At the ML-DFT (r2SCAN) level, a-ZrO2 with a crystalline AgHfN2 metal gate (remark: a learned potential made the glass) shows an ideal work of separation with unrelaxed surfaces of 2.37 J/m^2.
At the ML-DFT (r2SCAN) level, a-HfSiO4 with a largely disordered CaHf metal gate (remark: a learned potential made the glass) shows an ideal work of separation with unrelaxed surfaces of 3.38 J/m^2.
According to ML-DFT (r2SCAN), a-ZrO2 with a TcAu metal gate (remark: a learned potential made the glass) has an ideal work of separation with unrelaxed surfaces of 0.81 J/m^2.
According to ML-DFT (r2SCAN), a-SiO2 with a Ta3Ru metal gate (remark: a learned potential made the glass) has an ideal work of separation with unrelaxed surfaces of 2.25 J/m^2.
At the ML-DFT (r2SCAN) level, a-Al2O3 with a crystalline Zn3Zr metal gate (remark: a learned potential made the glass) shows an ideal work of separation with unrelaxed surfaces of 2.02 J/m^2.
According to ML-DFT (r2SCAN), largely disordered AlBa on amorphous HfSiO4 (remark: a learned potential made the glass) has an ideal work of separation with unrelaxed surfaces of 2.29 J/m^2.
According to ML-DFT (r2SCAN), crystalline MoTiC2 on amorphous ZrO2 (remark: a learned potential made the glass) has an ideal work of separation with unrelaxed surfaces of 1.48 J/m^2.
At the ML-DFT (r2SCAN) level, crystalline ZrC on amorphous ZrO2 (remark: a learned potential made the glass) shows an ideal work of separation with unrelaxed surfaces of 2.08 J/m^2.
At the ML-DFT (r2SCAN) level, a-Al2O3 with a Ni3Ga metal gate (remark: a learned potential made the glass) shows an ideal work of separation with unrelaxed surfaces of 1.14 J/m^2.
According to ML-DFT (r2SCAN), a-Al2O3 with a largely disordered HfBe metal gate, interfacial oxygen 7 nm⁻² (remark: a learned potential made the glass) has an ideal work of separation with unrelaxed surfaces of 2.80 J/m^2.
At the ML-DFT (r2SCAN) level, a-HfSiO4 with a Nb3Ga metal gate (remark: a learned potential made the glass) shows an ideal work of separation with unrelaxed surfaces of 1.25 J/m^2.
At the ML-DFT (r2SCAN) level, a-HfSiO4 with a crystalline Ag3Ni metal gate (remark: a learned potential made the glass) shows an ideal work of separation with unrelaxed surfaces of 0.48 J/m^2.
At the ML-DFT (r2SCAN) level, a-Al2O3 with a NiC metal gate (remark: a learned potential made the glass) shows an ideal work of separation with unrelaxed surfaces of 1.19 J/m^2.
According to ML-DFT (r2SCAN), a-SiO2 with a crystalline Ru3W metal gate (remark: a learned potential made the glass) has an ideal work of separation with unrelaxed surfaces of 1.08 J/m^2.
According to ML-DFT (r2SCAN), a-Al2O3 with a GaV metal gate (remark: a learned potential made the glass) has an ideal work of separation with unrelaxed surfaces of 0.71 J/m^2.
According to ML-DFT (r2SCAN), Pb3Ti on amorphous HfSiO4 with 7 O/nm² between them (remark: a learned potential made the glass) has an ideal work of separation with unrelaxed surfaces of 1.89 J/m^2.
According to ML-DFT (r2SCAN), a-ZrO2 with a crystalline W3GaN4 metal gate, interfacial oxygen 2 nm⁻² (remark: a learned potential made the glass) has an ideal work of separation with unrelaxed surfaces of 3.33 J/m^2.
At the ML-DFT (r2SCAN) level, a-Al2O3 with a V3Sc metal gate, interfacial oxygen 4.5 nm⁻² (remark: a learned potential made the glass) shows an ideal work of separation with unrelaxed surfaces of 2.94 J/m^2.
At the ML-DFT (r2SCAN) level, a-HfO2 with an AgW metal gate (remark: a learned potential made the glass) shows an ideal work of separation with unrelaxed surfaces of 0.85 J/m^2.
At the ML-DFT (r2SCAN) level, a-SiO2 with a crystalline TaZrC2 metal gate (remark: a learned potential made the glass) shows an ideal work of separation with unrelaxed surfaces of 1.05 J/m^2.
At the ML-DFT (r2SCAN) level, a-ZrO2 with a crystalline La metal gate (remark: a learned potential made the glass) shows an ideal work of separation with unrelaxed surfaces of 4.03 J/m^2.
According to ML-DFT (r2SCAN), a-Al2O3 with a Ni3Pt metal gate (remark: a learned potential made the glass) has an ideal work of separation with unrelaxed surfaces of 1.54 J/m^2.
At the ML-DFT (r2SCAN) level, Cd3Ta on amorphous HfO2 with 4.5 O/nm² between them (remark: a learned potential made the glass) shows an ideal work of separation with unrelaxed surfaces of 2.63 J/m^2.
According to ML-DFT (r2SCAN), Mo3Be on amorphous HfO2 (remark: a learned potential made the glass) has an ideal work of separation with unrelaxed surfaces of 2.82 J/m^2.